Estimates for ideal, clean interfaces

| formula | functional | work of separation W_sep [J m⁻²] |
|---|---|---|
| I4_1/amd Sn(100)/Immm Nb3B4(001) interface | ML-r²SCAN+rVV10 | 2.94 |
| Fd-3m NdMg2(111)/Pmmn Ag3Sn(100) interface | ML-r²SCAN+rVV10 | 1.97 |